Machine-learning estimates, not calculations

1. Y2O3 (Ia-3), vacancy-mediated Se_O (V_O partner) [0], bixbyite: estimated r2SCAN activation energy for migration 2.79 eV
2. germanium, interstitially diffusing Sb carrying total charge -1: ML-HSE06 migration energy 0.93 eV
3. ZrO2 (P42/nmc), Bi interstitial with charge +5, tetragonal: surrogate r2SCAN migration barrier 2.84 eV
4. Al2O3, interstitially diffusing Cl, q = +3, corundum: ML-estimated r2SCAN diffusion barrier 2.71 eV
5. anatase TiO2, As_int carrying total charge -1: estimated r2SCAN hopping barrier for long-range diffusion 1.02 eV
6. SiC (P63mc), migration of interstitial P, 4H, charge +1: ML-predicted r2SCAN migration barrier 1.58 eV
7. Ga2O3 (C2/m), mobile interstitial H with charge -1, β-phase: ML-predicted r2SCAN migration energy 1.04 eV
8. HfO2 (P21/c), diffusing Al interstitials in the +1 charge state, monoclinic: ML-estimated r2SCAN migration energy 2.67 eV
9. litharge-type SnO, S atom at an interstitial site carrying total charge -2: ML-estimated HSE06 migration barrier 0.45 eV
10. ZnTe (F-43m), interstitial B diffusion, zinc-blende, charge 0: ML-HSE06 kinetic barrier to long-range diffusion 0.8 eV
11. YF3, Au(i) in the +1 charge state, orthorhombic: ML-predicted r2SCAN migration barrier 1.18 eV
12. Nb (Im-3m), F_Nb–V_Nb pair, bcc: ML-r2SCAN activation energy for migration 1.14 eV
13. Al (Fm-3m), vacancy-assisted La on Al sites (with V_Al), fcc: ML-r2SCAN migration energy 1.67 eV
14. rutile GeO2, Sr(Ge) diffusing via V(Ge) in charge state -6: estimated r2SCAN migration barrier 2.65 eV
15. zinc-blende GaP, Si_Ga with a neighbouring V_Ga in charge state -2: estimated r2SCAN rate-limiting migration barrier 2.5 eV
16. LiTaO3 (R3c), mobile interstitial H [-1], rhombohedral: ML-predicted r2SCAN kinetic barrier to long-range diffusion 0.75 eV